ML estimates

[ML-DD-RSH-CAM] O1 P1 Y1 Zn1 (space group No. 166), Co-on-Y substitution (remark: further charges may be stable): acceptor level (0/-1) above Ev = 0.0 eV
[ML-HSE06] In1 Sc3 Se3 Sr1 Te4 (space group No. 62), Sr-site vacancy (remark: further charges may be stable): acceptor level (0/-1) above Ev = 0.1 eV